| formula | space group | method | electronic permittivity |
|---|---|---|---|
| BaCa2O12Y6 | P-6, #174 | ML-hybrid DFT (HSE06) | 3.74 |